Predictions of a model fitted to DFT for real and hypothetical materials (not calculations).

formula	space group	system	theory	remark	result
tetragonal RbCd4As3(103) slab	P4/mmm, No. 123	-	ML-r2SCAN	-	surface energy γ 0.37 J m-2
monoclinic Ba6Ca3Mg(001) slab	P21/m, No. 11	-	ML-r2SCAN	-	surface energy γ 0.36 J m-2
monoclinic aluminium orthoborate	Cc, No. 9	B_O, in the growth limit that most favours this defect	ML-r2SCAN+rVV10 with HSE06 band edges	further charges may be stable	E_form (E_F at midgap) 4.70 eV
tetragonal YMn7Co16Al8(100) slab	I4mm, No. 107	-	ML-r2SCAN	-	adsorption energy E_ads of O at the r2SCAN level -1.70 eV
Pm-3m Ti3InN(111) on R-3m Sr3P2O8(0001)	-	-	ML-r2SCAN+rVV10 with HSE06 band edges	this method failed a lab check	Schottky barrier height for electrons 3.00 eV
monoclinic KSc2TlI3Br3	P21, No. 4	-	ML-HSE06, on the structure from r2SCAN+rVV10	-	high-frequency dielectric constant (HSE06) 4.21
Ba7PbTi8O24	I-4m2	-	ML-HSE06	-	predicted band gap 3.30 eV
AgMgSn2Te4	P2/m	-	ML-r2SCAN+rVV10	-	predicted band gap 0.00 eV
SrCu2S2	I41/amd	-	ML-HSE06	-	ΔE_f -1.08 eV per atom
tetragonal HfCuGeAs(001) slab	P4/nmm, No. 129	-	ML-r2SCAN	-	work function 4.96 eV
Ti2Mn2GaC3	P63/mmc	-	ML-r2SCAN	-	G 132 GPa
tetragonal SrHfP2	I-42d, No. 122	-	ML-HSEsol	-	static ε_r 13.7
KTa0.5Nb0.5O3/Na0.5Ag0.5TaO3 on NaTaO3(001)	-	-	an ML model of a dielectric-dependent hybrid with spin–orbit coupling	this method failed a lab check	VBM of KTa0.5Nb0.5O3 relative to Na0.5Ag0.5TaO3 -0.70 eV
rhombohedral LaCuO2(01-12)/rhombohedral LiCoO2(10-14)	-	-	ML-r2SCAN+rVV10 with HSE06 band edges	-	VBM of LaCuO2 relative to LiCoO2 0.35 eV
hexagonal Sr2AlTaS6	P63mc, No. 186	-	ML-r2SCAN	-	electron effective mass 0.52 m_0
In0.375Al0.375Ga0.25As0.8125P0.1875/Al0.125Ga0.875As0.1875Sb0.8125 on InP(001)	-	-	ML-HSE06 with spin–orbit coupling	this method failed a lab check	CBM of Al0.125Ga0.875As0.1875Sb0.8125 relative to In0.375Al0.375Ga0.25As0.8125P0.1875 0.34 eV
rhombohedral Ir8In7Zn	R3, No. 146	-	ML-r2SCAN	-	G 59 GPa
1L SnO/Ta2Se interface	-	-	ML-r2SCAN+rVV10	-	W_ad (unrelaxed) 0.23 J m-2
Ca3Cd(O2)4	P2	-	ML-r2SCANh	-	predicted band gap 4.22 eV
monoclinic Ta4V2BiTe8S4	Pm, No. 6	-	ML-HSE06	-	predicted band gap 0.00 eV
amorphous 25Al2O3·41.2BaO·33.8ZrO2	-	-	ML-r2SCAN	a learned potential made the glass	total dielectric constant (electronic + ionic) 13.5
amorphous Nb63Zr25Al12 oxide	-	-	ML-r2SCAN	a learned potential made the glass	total dielectric constant (electronic + ionic) 20.7
amorphous B2Si2O7 on monolayer MoS2	-	-	ML-r2SCAN with hybrid band edges	a learned potential made the glass; this method failed a lab check	CBM of B2Si2O7 relative to MoS2 3.59 eV
rhombohedral PrAgS2	R-3m, No. 166	-	ML-r2SCANh	-	clamped-ion dielectric permittivity ε(∞) 5.91